compound & method & remark & formation energy [eV/atom] \\
\hline
amorphous silicon zirconium oxynitride (Si0.81Zr0.19O1.797N0.135) & ML-r²SCAN+rVV10 & a learned potential made the glass & -2.9 \\
amorphous silicon boron yttrium aluminum oxynitride (Si0.67B0.18Y0.08Al0.07O1.675N0.107) & ML-r²SCAN+rVV10 & a learned potential made the glass & -2.8 \\